Please note that all values here are machine-learned estimates of the indicated method's results, not actual calculations or measurements. Some random noise has been added.

The predicted stepwise interstitial binding energy for Si (Fd-3m) containing interstitial Au attached to a vacancy with two Te on neighbouring lattice sites (remark: all defects neutral), using estimated HSE06, is about 3.8 eV.
Based on estimated HSE06, the binding energy (cost of moving the two defects far apart, all species neutral) for substitutional Si on the Zr site paired with the Hf_i defect at nearest-neighbour distance in monoclinic ZrO2 is estimated at 3.27 eV.
Using estimated HSE06, we find that the defect-pair binding energy (all species neutral, positive for attraction) for an interstitial vanadium atom in the first coordination shell of Ba on the Ti sublattice in anatase TiO2 is 4.8 eV.
System: In(101) bonded to Al-ended aluminium diboride-type AlB2(0001) with 8.6 atoms/nm² of F in between (remark: this method has passed no lab check, and failed one on pairs that react); functional: estimated r2SCAN+rVV10; impurity-modified work of separation: about 0.7 J/m2.
In the estimated HSE06 description of a pair of adjacent defects in anatase TiO2 comprising one N atom in place of a host O atom and the Pd-on-Ti substitution, the complex binding energy (sum of the two neutral formation energies minus that of the neutral pair) is 1.0 eV.
When a cluster of two Bi and two Sn substituted next to a vacancy in Ge (Fd-3m) is treated with estimated HSE06, the total neutral-cluster binding energy is 4.2 eV.
Q: What is the estimated HSE06 neutral-state binding energy for the 1NN complex of an extra F atom between lattice sites with the Zn_i defect in silicon? A: 0.8 eV.
For the F_i defect at the Si(001) face beneath a layer of VGe2 (remark: an idealized interface), the minimum segregation energy (interface minus semiconductor interior, at the most favourable site) at the estimated r2SCAN level of theory is -0.9 eV.
Result for the Al_Ge substitutional defect and an extra Ti atom between lattice sites on neighbouring sites in germanium, estimated HSE06 level, defect binding energy (pair and separate parts all uncharged, positive means bound): 1.3 eV.
Estimated segregation energy for Ga substituting for Si at the interface that Si(111) forms with K (remark: an idealized interface) (estimated r2SCAN): -0.6 eV.
Question: For a pair of adjacent defects in litharge-type SnO comprising an interstitial Na atom and the C-on-Sn substitution, what is the pair stabilization energy (energy saved by combining two neutral defects into a neutral complex) in estimated HSE06? Answer: 1.3 eV.
Next is zinc-blende GaP with one Na atom in an interstitial position sitting right next to interstitial Ru (remark: all defects neutral), where estimated HSE06 puts the defect-pair binding energy at 0.9 eV.
With estimated r2SCAN, the relaxed film-substrate work of separation for an interface holding 5.1 atoms/nm² of C between Cu(111) and HfSiO4(100) (zircon structure) (remark: not checked against measurements) is 0.2 J/m².
With exchange and correlation described by estimated HSE06, the neutral binding energy (referenced to the two isolated neutral defects, positive if pairing is favoured) for a complex of substitutional vanadium and one Co atom in an interstitial position at nearest-neighbour separation in germanium is about 1.4 eV.
When Hf at an interstitial site at the plane of contact between ScPt3 (relaxed from COD 1523300) and Si(111) (remark: an idealized interface) is treated with estimated r2SCAN, the interface segregation energy is -2.4 eV.
Estimated HSE06 puts the pair stabilization energy (energy saved by combining two neutral defects into a neutral complex) for an extra Cu atom between lattice sites with Cr substituting for Zn as its nearest neighbour in ZnSe (F-43m) at 0.7 eV.
For Te at a site normally held by Ge and substitutional Mg on the Ge site on neighbouring sites in germanium, we find the estimated HSE06 pair stabilization energy (energy saved by combining two neutral defects into a neutral complex) to be about 2.2 eV.
